According to ML-r²SCAN, Pd2AuTi9 (P4/mmm, tetragonal) has a bulk modulus of 143 GPa.
At the ML-r²SCAN level, BaTi6Se12 (R-3, rhombohedral) shows a bulk modulus of 36.5 GPa.
At the ML-r²SCAN level, MgRhCuIn (R3m) shows a bulk modulus of 114 GPa.
According to ML-GGA-PBEsol, Si4B3 (Pnma, orthorhombic) has a bulk modulus of 141 GPa.
At the ML-r²SCAN level, Ti6Ge (P31m, trigonal) shows a bulk modulus of 119 GPa.
According to ML-r²SCAN, Tb2ZnGa4Fe8 (F-43m, cubic) has a bulk modulus of 108 GPa.
At the ML-r²SCAN+U level, FeMo(PO4)2 (P21/m) shows a bulk modulus of 61 GPa.
At the ML-r²SCAN level, Ti2NbAl6 (P6/mmm) shows a bulk modulus of 126 GPa.